Compound	Method	Remark	Ideal work of separation [J/m2]
Mo(110) on NiSi2(110) (fluorite structure)	ML-r²SCAN+rVV10	this method failed a lab check	4.24
interface between W(110) and SrO-terminated cubic perovskite-type SrTiO₃(001)	ML-r²SCAN+rVV10	this method failed a lab check	1.15
interface between Sb(0001) and O-terminated delafossite-type PtCoO₂(0001)	ML-r²SCAN+rVV10	this method failed a lab check	1.62
AgMg(110) on Zr-ended ZrB2(0001) (aluminium diboride structure)	ML-r²SCAN+rVV10	this method failed a lab check	2.94
interface between Pb(001) and B-terminated CuAl2-type Ta₂B(001)	ML-r²SCAN+rVV10	this method failed a lab check	1.67
interface between Cu₃Au(111) and Ta-terminated ε-Fe2N-type Ta₂N(0001)	ML-r²SCAN+rVV10	this method failed a lab check	4.28
interface between RuAl(110) and rutile-type SnO₂(100)	ML-r²SCAN+rVV10	this method failed a lab check	2.40
interface between Cu(001) and Si-terminated 312 MAX-type Ti₃SiC₂(0001)	ML-r²SCAN+rVV10	this method failed a lab check	3.53
interface between Sb(0001) and rhombohedral perovskite-type LaAlO₃(101̄0)	ML-r²SCAN+rVV10	this method failed a lab check	0.34
interface between Y(0001) and TiAl-terminated antiperovskite-type Ti₃AlN(001)	ML-r²SCAN+rVV10	this method failed a lab check	2.45
RuAl(110) on TaN(110) (rock salt structure)	ML-r²SCAN+rVV10	this method failed a lab check	4.15
Bi(0001) on B-ended TiB2(0001) (aluminium diboride structure)	ML-r²SCAN+rVV10	this method failed a lab check	1.45
interface between Os(0001) and B-terminated aluminium diboride-type AlB₂(101̄4)	ML-r²SCAN+rVV10	this method failed a lab check	4.03
interface between W(110) and aluminium diboride-type ScB₂(101̄1)	ML-r²SCAN+rVV10	this method failed a lab check	4.17
interface between Pt(111) and B-terminated aluminium diboride-type NbB₂(0001)	ML-r²SCAN+rVV10	this method failed a lab check	3.93
interface between Zr(0001) and orthorhombic perovskite-type YAlO₃(010)	ML-r²SCAN+rVV10	this method failed a lab check	3.08
interface between Cr(110) and rock salt-type ZrN(001)	ML-r²SCAN+rVV10	this method failed a lab check	2.76
interface between Be(0001) and fluorite-type ThO₂(111)	ML-r²SCAN+rVV10	this method failed a lab check	0.97
interface between Ni(001) and zabuyelite-type Li₂CO₃(001)	ML-r²SCAN+rVV10	this method failed a lab check	0.54
Ni(111) on KBr(001) (rock salt structure)	ML-r²SCAN+rVV10	this method failed a lab check	0.50
interface between Na(110) and tugarinovite-type WO₂(100)	ML-r²SCAN+rVV10	this method failed a lab check	1.41
Bi(0001) on PbWO4(101) (scheelite structure)	ML-r²SCAN+rVV10	this method failed a lab check	0.27
interface between Pt(001) and rock salt-type TiC(001)	ML-r²SCAN+rVV10	this method failed a lab check	3.59
interface between Au(111) and thortveitite-type Y₂Si₂O₇(111)	ML-r²SCAN+rVV10	this method failed a lab check	0.64